Estimated by a model fitted to DFT

| Formula | Functional | Remark | Work of separation [J/m²] |
|---|---|---|---|
| Ni$_3$N(0001) on an Au(111) substrate | ML-predicted r2SCAN+rVV10 | - | 3.3 |
| Na$_2$O(111) (antifluorite type) covered by Ni(001) | ML-predicted r2SCAN+rVV10 | this method failed a lab check: a work of adhesion's change between two substrates | 0.7 |
| Be(0001) on a trigonal La$_2$O$_3$(01-11) substrate | ML-predicted r2SCAN+rVV10 | this method failed a lab check: work of separation | 1.4 |
| I4/mmm In(101) on I4/mcm TlInTe2(110) | ML-predicted r2SCAN+rVV10 | this method failed a lab check: work of separation | 0.7 |
| C2/c Cu6Sn5(001) on Cmcm NaAlF4(010) | ML-predicted r2SCAN+rVV10 | this method failed a lab check: work of separation | 0.4 |
| Ba$_2$SnO$_4$(001) on a hexagonal BN(0001) substrate | ML-predicted r2SCAN+rVV10 | - | 0.4 |
| Pb(111) on a Co$_2$Al$_9$(011) substrate | ML-predicted r2SCAN+rVV10 | - | 1.6 |
| Si$_2$N$_2$O(110) (sinoite type) covered by Al(111) | ML-predicted r2SCAN+rVV10 | this method failed its lab check | 1.7 |